## AlC [F-43m], (110) surface plane
ML-r2SCAN meta-GGA results
ionization energy: 4.86 eV

## Al₆Zn₂Ga₃Rh₃ [Amm2], (021) surface plane
ML-r2SCAN meta-GGA results
electron work function: 4.35 eV

## Fm-3m SrCl2(111) on Pnnm InS(010)
ML-r2SCAN+rVV10 with HSE06 band edges results
valence band offset ΔE_v (positive if lower in InS): -2.23 eV

## Be₄TeO₇ [F-43m], (110) surface plane
ML-r2SCAN meta-GGA results
ionization energy: 7.94 eV

## K₆LaAs₃ [P4₂/nmc]
ML-HSE06 hybrid DFT results
predicted band gap: 1.28 eV

## MnRhCoIn [F-43m]
ML-r2SCAN meta-GGA results
bare plasma frequency ω_pl: 3.96 eV

## Cs₂InSb₂ [Pnma]
ML-r2SCAN+rVV10 results
predicted band gap: 1.09 eV

## Cd(BrO₃)₂ [Fdd2]
ML-r2SCAN meta-GGA results
effective mass of electrons: 1.54 mₑ